Approximate values: calculated results with some random noise added.

Note on C replacing Al paired with Ge replacing Al in sapphire (alumina) (remark: C_Al–Ge_Al(-6) has rearranged away from the named sites; some electrons of C_Al–Ge_Al(-6) may be the host's own; C_Al–Ge_Al(-6) may not be converged; the host may rearrange around C_Al(-3); some electrons of Ge_Al(-3) may be the host's own): association energy (> 0 is attractive) for n-type limit, EF = Ec with approximate hybrid DFT (HSE06) is 1.94 eV.
Approximate hybrid DFT (HSE06) association energy (> 0 is attractive) for Ga_Ge (q = -1) + Sb_Ge (q = +1) -> (Ga_Ge-Sb_Ge) (q = 0) for Ga on Ge's site next to Sb on Ge's site in rutile GeO2 (P42/mnm): about 0.45 eV.
Approximate DFT (r2SCAN) association energy (> 0 is attractive) for Al_Zn (q = +1) + v_O (q = 0) -> (Al_Zn-v_O) (q = +1) for Al replacing Zn paired with a missing O atom in zinc oxide: about -0.79 eV.
With the approximate hybrid DFT (HSE06) functional, the association energy (> 0 is attractive) for Al_Si (q = 0) + N_O (q = +1) -> (Al_Si-N_O) (q = +1) for Al on Si's site next to N on O's site in α-quartz SiO2 (P3221) works out to 2.1 eV.
According to approximate hybrid DFT (HSE06), the association energy (> 0 is attractive) for Sn_Hf (q = 0) + W_Hf (q = 0) -> (Sn_Hf-W_Hf) (q = 0) for Sn replacing Hf paired with W replacing Hf in monoclinic hafnium oxide equals about -0.24 eV.
Next is substitutional B paired with interstitial F in silicon, where approximate hybrid DFT (HSE06) puts the association energy (> 0 is attractive) for p-type limit, EF = Ev at about 0.3 eV.
Using approximate hybrid DFT (HSE06), we find that the association energy (> 0 is attractive) for B_N (q = -1) + Hᵢ (q = +1) -> (B_N-Hᵢ) (q = 0) for antisite B on the N sublattice paired with interstitial H in h-boron nitride (P6₃/mmc) is 2.75 eV.
When interstitial C paired with interstitial C in silicon is treated with approximate hybrid DFT (HSE06), the association energy (> 0 is attractive) for EF = Ev + Eg/2 is 2.59 eV.
We consider C replacing Si paired with Hf replacing Si in β-silicon nitride (P6₃/m), for which the approximate PBE0 association energy (> 0 is attractive) for C_Si (q = +1) + Hf_Si (q = 0) -> (C_Si-Hf_Si) (q = +1) is about 1.23 eV.
Approximate hybrid DFT (HSE06) | N on Si's site next to a vacancy of Si in diamond cubic Si (Fd-3m) | association energy (> 0 is attractive) for p-type limit, EF = Ev | 2.12 eV
Approximate DFT (r2SCAN) association energy (> 0 is attractive) for Ga_As (q = -1) + In_Ga (q = 0) -> (Ga_As-In_Ga) (q = -1) for antisite Ga on the As sublattice paired with In replacing Ga in gallium arsenide: 0.34 eV.
The approximate PBE0 data give the association energy (> 0 is attractive) for C_Si (q = -1) + Hf_Si (q = 0) -> (C_Si-Hf_Si) (q = -1) for C replacing Si paired with Hf replacing Si in beta-silicon nitride as about 1.6 eV.
For the association energy (> 0 is attractive) for C_O (q = 0) + Sr_Zr (q = -2) -> (C_O-Sr_Zr) (q = -2) for C replacing O paired with Sr replacing Zr in monoclinic zirconia (P2₁/c), the approximate DFT (r2SCAN) value is 0.55 eV.
